Estimates, from a fitted model

Columns: ML-estimated energy gap [electron volts]; ML-estimated volume per atom [Å³]; ML-estimated Debye temperature Θ_D [K]; ML-estimated bulk modulus [GPa]; ML-estimated thermal conductivity [W m⁻¹ K⁻¹]
Nd0.8Pr1.2SO2: 3.95 18.49 364 108 5.1
AuPSe3.76Te0.24: 1.49 28.1 141 17.1 1.19
BaCs2MnCoS4: 2.06 29.0 195 27.5 0.79
Cu0.5428Ag0.0472Ga0.575Ge0.42S2 (space group I-42d, #122): 2.44 20.0 320 62 1.81
GaSbSe2: 0.95 26.2 205 40.6 1.61
BaPrCuS2.95O0.05: 2.19 23.9 268 56 1.04
cerium iridium indium telluride CeIr4In2Te4: 0.47 22.6 225 101 2.44
silver cadmium erbium sulfide Ag3Cd2Er3S8: 2.31 22.4 219 63 1.07
(NH4)2PdFe4: 1.64 7.70 450 81 7.1
Cs8CoSb4Br22: 2.15 36.5 126 13.7 0.305
Bi2Te1.58Se0.42S: 0.29 30.6 170 40.0 0.71
lead strontium titanium oxide Pb0.93Sr0.07TiO3: 3.63 12.83 321 78 2.36
strontium barium lead oxide SrBaPbO4: 1.80 16.57 315 97 1.50
Sc2Sn2SeS4: 1.24 23.0 269 49.1 1.20
Rb2Cd3B15.25Y0.75O28: 4.59 11.48 483 74 3.19
ClISr: 5.86 32.1 182 30.7 0.84
samarium magnesium zirconium oxide Sm2MgZrO6 (space group P21/c, #14): 5.16 12.60 485 151 3.00
RbAsS2: 2.41 29.3 165 14.4 1.19
yttrium indium bismuth sulfide YInBi4S9: 1.19 24.5 218 47.6 0.64
indium palladium iron sulfide In2Pd0.05Fe0.95S4: 1.36 22.0 260 55 2.14
ZnInPS: 2.12 22.8 307 70 10.1
Ho(GaSe2)3: 2.14 24.8 225 45.0 0.80
Nd0.6Dy1.4CoMnO6: 1.39 11.33 429 173 2.06
Tl1.8S0.96Se0.04 (space group Fm-3m): 1.03 28.8 101 18.4 0.52